Surrogate-model predictions

compound; symmetry; system; method; remark; result
aluminum nitride; -; C_N–Oᵢ pair; estimated HSE06; -; binding energy (positive if they attract) (C_N(0) + O_i(0) → C_N–O_i(0)) 1.32 eV
2H-tungsten diselenide; P6₃/mmc, #194; Feᵢ–Seᵢ pair; ML-HSE06; shallow levels aren't counted; transition level above valence band (+2/+1) 0.51 eV
hafnon (hafnium silicate); -; O_Hf–Kᵢ pair; ML-estimated HSE06; -; binding energy (positive if they attract) (O_Hf(-3) + K_i(+1) → O_Hf–K_i(-2)) 3.25 eV
α-Al2O3; R-3c; Ga on O's site next to interstitial K; ML-HSE06; -; binding energy (positive if they attract) (Ga_O(+1) + K_i(+1) → Ga_O–K_i(+2)) 0.15 eV
cadmium telluride; -; interstitial yttrium diffusion, q=+3; ML-r²SCAN; -; migration barrier 1.07 eV
4H-SiC; P63mc; Ge on Si's site next to interstitial Cr; estimated HSE06; -; binding energy (positive if they attract) (Ge_Si(0) + Cr_i(+2) → Ge_Si–Cr_i(+2)) -0.03 eV
low quartz (silica); -; Be_Si–V_Si pair; ML-HSE06; -; binding energy (positive if they attract) (Be_Si(0) + v_Si(0) → Be_Si–v_Si(0)) 2.36 eV
magnesium oxide; -; Feᵢ–Hᵢ pair; ML-HSE06; shallow levels aren't counted; transition level above valence band (+4/+3) 0.81 eV
anatase TiO2; I41/amd; Fe on Ti's site next to Mg on Ti's site; ML-estimated HSE06; shallow levels aren't counted; transition level above valence band (-2/-3) 1.68 eV
boron arsenide; F-43m, #216; interstitial chromium diffusion, zinc-blende, q=+1; estimated r²SCAN; -; migration barrier 2.04 eV
wurtzite GaN; P63mc; La on Ga's site next to Sc on Ga's site; ML-estimated HSE06; -; binding energy (positive if they attract) (La_Ga(0) + Sc_Ga(0) → La_Ga–Sc_Ga(0)) 0.03 eV
BeO; P63mc; Au migration by the interstitial mechanism, wurtzite, charge 0; ML-predicted r²SCAN; -; migration barrier 0.85 eV
monoclinic zirconium dioxide; -; S_O–Naᵢ pair; ML-predicted HSE06; -; binding energy (positive if they attract) (S_O(+6) + Na_i(+1) → S_O–Na_i(+7)) -0.78 eV
monoclinic HfO2; P21/c; Si on O's site next to Ta on Hf's site; ML-HSE06; -; binding energy (positive if they attract) (Si_O(-2) + Ta_Hf(-1) → Si_O–Ta_Hf(-3)) 0.38 eV
scandia; Ia-3, #206; interstitial iron diffusion, bixbyite, q=+2; ML-r²SCAN; -; migration barrier 1.35 eV
germanium; -; N_Ge–Nᵢ pair; ML-HSE06; -; binding energy (positive if they attract) (Fermi level at the valence band's top) 1.51 eV
β-Si3N4; P63/m; Ca on Si's site next to P on Si's site; estimated HSE06; shallow levels aren't counted; transition level above valence band (+1/0) 0.77 eV
2H-tungsten disulfide; P6₃/mmc, #194; Ti_W–Hᵢ pair; ML-estimated HSE06; -; binding energy (positive if they attract) (between neutral defects) 1.79 eV
InGaZnO4; P2/m; K on Zn's site next to Re on Zn's site, an ordered alloy; ML-predicted HSE06; -; binding energy (positive if they attract) (K_Zn(-1) + Re_Zn(+4) → K_Zn–Re_Zn(+3)) 1.27 eV
2H-molybdenum disulphide; -; Ta_Mo–Y_Mo pair; ML-HSE06; -; binding energy (positive if they attract) (between neutral defects) -0.06 eV
C-type yttria; -; Ca_Y–Sc_Y pair; ML-predicted HSE06; shallow levels aren't counted; transition level above valence band (-1/-2) 5.65 eV
zinc-blende SiGe; -; S_Si–Liᵢ pair, an ordered alloy; ML-HSE06; -; binding energy (positive if they attract) (Fermi level at mid-gap) 0.29 eV
HZO; Pc, #7; Be_Hf–Ge_Hf pair, an ordered alloy; estimated HSE06; shallow levels aren't counted; transition level above valence band (-2/-4) 4.44 eV
silicon; -; Ag_Si–Fᵢ pair; ML-predicted HSE06; shallow levels aren't counted; transition level above valence band (0/-1) 0.84 eV